# Values estimated by a neural network for real and hypothetical materials (not calculations)

Q: What does ML-DFT-r2SCAN give for the Ba-Ca-La-Zn compound Ba2CaLa9Zn6 (P21, monoclinic)?
A: The formation energy from the elements is -0.2 eV atom⁻¹.